Estimates, from a fitted model

For each compound: ML-estimated index of refraction; ML-estimated volume per atom [Å³]; ML-estimated elastic modulus [GPa]; ML-estimated band gap E_g [eV]
Sr2SmTaO6 2.03 14.50 180 4.44
K3LiS2O8 1.49 14.43 42 7.88
CaAl2Ge2O8 [P-1] 1.64 13.56 100 5.73
Rb2NaGa3Se4O18 1.65 14.42 67 4.52
BBrO 1.63 21.0 20 6.35
CaPbBaF6 1.61 15.99 71 5.94
LiIO7H6 [#186] 1.60 9.26 39 4.16
Rb3BaHfN3 2.24 24.0 37 1.61